Surrogate-model predictions

| crystal | system | method | remark | result |
|---|---|---|---|---|
| A-La₂O₃ | molybdenum-sodium pair (Mo_La–Naᵢ) | ML-estimated HSE06 | shallow levels aren't counted | triple acceptor level (−2/−3) above Ev 5.05 eV |
| wurtzite ZnO | carbon-hafnium pair (C_Zn–Hf_Zn) | ML-estimated HSE06 | shallow levels aren't counted | transition level (+4/+2) above Ev 1.32 eV |